Estimated by a model fitted to DFT

* cubic GaN(110) covered by RbSmSe$_2$(0001): ML-r2SCAN+rVV10 work of separation 0.43 J/m²
* Pr$_2$O$_2$Te(103) covered by RbIO$_3$(11$\bar{2}$0): ML-r2SCAN+rVV10 work of separation 0.78 J/m²
* P63/mmc Ti2AlN(0001) on P63/mmc Ti2GaN(10-11): ML-r2SCAN+rVV10 work of separation 4.15 J/m²
* Au(100) covered by Hf$_2$Si(211): ML-r2SCAN+rVV10 work of separation 3.58 J/m²